Machine-learning estimates, not calculations

1. Pmn21 WTe2(001) on I41/amd YVO4(100): surrogate r²SCAN+rVV10 (remark: this method failed a lab check: work of separation) W$_{sep}$ 0.3 J/m2